Machine-learning estimates, not calculations

- HfO₂ (P2₁/c), diffusion of interstitial In, monoclinic, +3 charge state: surrogate r2SCAN migration barrier 2.34 eV